# A fitted model's guesses for possibly hypothetical materials (not first-principles results)

ordered LuIn₀.₅Al₀.₅O₃ [P2₁/c, No. 14] by ML-HSE06 → static εr 18.9
ZnHfO3 [R3c], O migration by the vacancy mechanism, charge: -2, path: the easiest by ML-HSE06 on a learned potential's paths → migration energy 0.83 eV
non-crystalline 88.5SiO₂–4.2Sc₂O₃–7.3SrO (mol%) by an ML model of a learned potential → ρ 2.43 g/cm3
Ti21Pt3O8 [P6/mmm], (10-11) surface by ML-r²SCAN → work function Φ 3.66 eV
trigonal Nd₂O₂Se (011̄1)/orthorhombic SrHfO₃ (010) heterointerface by ML-r²SCAN+rVV10 with HSE06 band edges (remark: 4f levels left out) → valence-band offset (Nd₂O₂Se minus SrHfO₃) 2.03 eV
SnPbSe₃ [I4̄, No. 82], (112) surface by ML-r²SCAN+D4 → surface energy per unit area 0.30 J/m^2
FePt3 on Ge(001) by ML-r²SCAN with HSE06 band edges (remark: this method failed a lab check) → ΦBn 0.64 eV
FrLiCO₃ [P2₁/c, No. 14], at 300 K by ML-r²SCAN → monoisotopic lattice thermal conductivity 0.86 W/(m K)
monoclinic HfSe₃ (001) on a CsCl-type ErMg (110) substrate by ML-r²SCAN+rVV10 (remark: this method failed a lab check) → interfacial work of separation 2.36 J/m^2
MnNi2Zn [Fm-3m] by ML-r²SCAN → E_f -0.28 eV atom⁻¹
KAsF₆ [R3̄, No. 148] by ML-r²SCAN (remark: without LO-TO splitting) → highest phonon wavenumber at q = 0 (without LO–TO splitting) 683 cm^-1
Si₂Se₃ [P1, No. 1], (111̄) surface by ML-r²SCAN+rVV10 → surface energy per unit area 0.24 J/m^2